Estimated by a model fitted to DFT

surrogate r2SCAN+rVV10 run on MgAu(111) [Pm-3m] on a P(010) [Cmce] substrate (remark: this method failed a lab check: work of separation) finished: work of separation per unit area = 0.9 J/m^2
surrogate r2SCAN+rVV10 run on AlNbO4(110) [C2/m] on a TiO2(101) [I41/amd] substrate finished: work of separation per unit area = 0.9 J/m^2
surrogate r2SCAN+rVV10 run on Ca2Al2O5(010) [Ima2] on a NiSi3P4(102) [I-42m] substrate finished: work of separation per unit area = 1.6 J/m^2
surrogate r2SCAN+rVV10 run on Co3O4(110) [Fd-3m] on a NaInS2(10-14) [R-3m] substrate finished: work of separation per unit area = 1.1 J/m^2
surrogate r2SCAN+rVV10 run on P-3m1 ZrTe2(0001) on Fm-3m K2PdCl6(111) (remark: this method failed a lab check: work of separation) finished: work of separation per unit area = 0.2 J/m^2
surrogate r2SCAN+rVV10 run on PrCd(111) [Pm-3m] on a Rb2PtC2(11-20) [P-3m1] substrate (remark: this method failed a lab check: work of separation) finished: work of separation per unit area = 1.1 J/m^2
surrogate r2SCAN+rVV10 run on Pm-3m CuAu3(111) on P6/mmm HfB2(0001) finished: work of separation per unit area = 4.1 J/m^2
surrogate r2SCAN+rVV10 run on CrB-structured YSi(111)–Au(111) interface (remark: this method has passed no lab check, and failed one on pairs that react) finished: interface separation energy = 2.2 J/m^2
surrogate r2SCAN+rVV10 run on VB(111) [Cmcm] on a PtSb(10-10) [P63/mmc] substrate finished: work of separation per unit area = 2.1 J/m^2
surrogate r2SCAN+rVV10 run on HfW2(110) [Fd-3m] on a CuBS2(101) [I-42d] substrate (remark: this method failed a lab check: work of separation) finished: work of separation per unit area = 3.2 J/m^2
surrogate r2SCAN+rVV10 run on Pnma PtSi(100) on Cmcm DyCl3(001) (remark: this method failed a lab check: work of separation) finished: work of separation per unit area = 0.5 J/m^2
surrogate r2SCAN+rVV10 run on Pm-3m SrTl(110) on P4/nmm BaZrN2(001) (remark: this method failed a lab check: work of separation) finished: work of separation per unit area = 0.6 J/m^2
surrogate r2SCAN+rVV10 run on Cu2GeTe3(010) [Imm2] on a SrNiF6(11-20) [R-3m] substrate (remark: this method failed a lab check: work of separation) finished: work of separation per unit area = 0.6 J/m^2
surrogate r2SCAN+rVV10 run on Mg(0001) [P63/mmc] on a Li(100) [Im-3m] substrate finished: work of separation per unit area = 1 J/m^2
surrogate r2SCAN+rVV10 run on SrCaGe(001) [Pnma] on a CaS(100) [Fm-3m] substrate finished: work of separation per unit area = 0.6 J/m^2
surrogate r2SCAN+rVV10 run on Pm-3m Ni3Si(110) on Pa-3 MgTe2(110) (remark: this method failed a lab check: work of separation) finished: work of separation per unit area = 2.4 J/m^2
surrogate r2SCAN+rVV10 run on ZrGe2(010) [Cmcm] on a ZnAl2Se4(100) [I-4] substrate (remark: this method failed a lab check: work of separation) finished: work of separation per unit area = 1 J/m^2
surrogate r2SCAN+rVV10 run on In(110) [I4/mmm] on a W5Si3(100) [I4/mcm] substrate finished: work of separation per unit area = 2.2 J/m^2
surrogate r2SCAN+rVV10 run on Mg-ended cubic perovskite-structured KMgF3(001)–Zr(0001) interface (remark: this method failed a lab check: a work of adhesion's change between two substrates) finished: interface separation energy = 0.9 J/m^2
surrogate r2SCAN+rVV10 run on HgIn(10-14) [R-3m] on a WSi2(001) [I4/mmm] substrate finished: work of separation per unit area = 1.6 J/m^2
surrogate r2SCAN+rVV10 run on Nb2B3(010) [Cmcm] on a Ni2In3(10-10) [P-3m1] substrate finished: work of separation per unit area = 3.6 J/m^2
surrogate r2SCAN+rVV10 run on PdSi(111) [Pnma] on a Pr2O3(0001) [P-3m1] substrate (remark: this method failed a lab check: work of separation) finished: work of separation per unit area = 1.4 J/m^2
surrogate r2SCAN+rVV10 run on MoO2(100) [P21/c] on a NiSi2(110) [Fm-3m] substrate finished: work of separation per unit area = 1.5 J/m^2
surrogate r2SCAN+rVV10 run on I4/mcm Hf2Ge(112) on P-3m1 MgCl2(0001) (remark: this method failed a lab check: work of separation) finished: work of separation per unit area = 0.3 J/m^2